Machine-learning estimates for possibly hypothetical materials:

ML-HSE06+SOC run on In0.25Ga0.75As0.4375P0.5625/In0.0625Al0.3125Ga0.625P on GaAs(001) (remark: this method failed a lab check) finished: Ev(first layer) - Ev(second layer) = 0.27 eV
ML-r²SCAN run on Nb3Ni13 [R-3m, #166], (10-17) slab finished: surface energy γ = 2.49 J/m2
ML-r²SCAN+U run on BaRh2VO4(AsO4) [Ibca, #73] finished: estimated band gap Eg = 0.90 eV
ML-r²SCAN run on amorphous Si61Mg39 oxynitride with 34% N (remark: a learned potential made the glass) finished: per-atom formation energy = -2.24 eV/atom
an ML model of a dielectric-dependent hybrid+SOC run on Ca0.5Sr0.5TiO3/BiAlO3 heterojunction, (001) orientation, at the in-plane lattice constant of SrGeO3 (remark: this method failed a lab check) finished: Ev(first layer) - Ev(second layer) = -0.59 eV
ML-r²SCAN run on BaGe2NbN5 [P-62c] finished: G = 77 GPa
ML-r²SCAN run on Zr5Sn3O [P63/mcm], (0001) surface finished: work function φ = 3.29 eV
ML-r²SCAN+rVV10 run on CsCd2Cl5 [P21/m, #11] finished: static k value = 8.6
ML-r²SCAN+rVV10 run on rhodium (001) on top of C54-type titanium disilicide (001) (remark: this method failed a lab check) finished: work of separation = 5.50 J/m2
ML-r²SCAN+U run on Ba3Fe2IrO9 [P63mc, #186] finished: G = 63 GPa
ML-HSE06+SOC run on Ga0.9375In0.0625As/In0.1875Al0.3125Ga0.5As heterojunction, (001) orientation, at the in-plane lattice constant of InP (remark: this method failed a lab check) finished: Ec(second layer) - Ec(first layer) = 0.28 eV
ML-r²SCAN+rVV10 run on strontium (111) on top of quartz-type silica (0001) (remark: this method failed a lab check) finished: work of separation = 0.22 J/m2
ML-DD-RSH-CAM run on Cu2CdSnSe2S2 [C2, #5], bromine at the selenium position (remark: further charges may be stable) finished: charge-state transition level (−/0) referenced to the VBM = 1.45 eV
ML-HSE run on RbCsPtCl4 [Pmmm, #47] finished: estimated band gap Eg = 3.43 eV
ML-r²SCAN+rVV10 run on amorphous Te0.72Ge0.28O2 (remark: a learned potential made the glass) finished: energy of formation ΔEf = -1.26 eV/atom
ML-r²SCAN+rVV10 run on TaOIBrCl [C2/m, #12] finished: estimated band gap Eg = 1.76 eV
ML-r²SCAN+rVV10 run on Ac4H8MgO6 [P21/c, #14] finished: CBM effective mass = 1.24 m0
ML-r²SCAN run on V in Ru at 500 K finished: free energy change per solute atom on segregation from the bulk to grain boundaries = -0.18 eV
ML-GGA-PBEsol run on palladium silicide (Pd2Si) [R-3m, #166] finished: bulk modulus K = 176 GPa
ML-r²SCAN run on Al5Ga2Ni3Rh5 [Cmmm, #65] finished: E_f = -0.82 eV/atom
ML-r²SCAN and r²SCAN+rVV10 run on Na2CdGeS4 [I-4, #82] finished: static k value = 7.6
ML-r²SCAN+U run on Al14Ir3Au3O24 [P213, #198] finished: E_f = -2.64 eV/atom
ML-r²SCAN run on amorphous Si0.53K0.3B0.12Na0.05O1.415 (remark: a learned potential made the glass) finished: static dielectric constant = 5.53
ML-r²SCAN+U run on CoMn2Fe3(AsO4)6 [P1, #1] finished: mh* = 5.0 m0